A fitted model's guesses for known or invented materials

When 2L-VAgP₂S₆ is calculated with ML-r²SCAN+rVV10 (remark: this method failed a lab check), the work of separation is 0.249 J/m^2.
We ran ML-r²SCAN+rVV10 on 2L-InPS₃ (remark: this method failed a lab check) and found that its work of separation is 0.238 J/m^2.
We ran ML-r²SCAN+rVV10 on 2L-GeBi₂Se₄ (remark: this method failed a lab check) and found that its work of separation is 0.302 J/m^2.
We ran ML-r²SCAN+rVV10 on 2L-InS (remark: this method failed a lab check) and found that its work of separation is 0.244 J/m^2.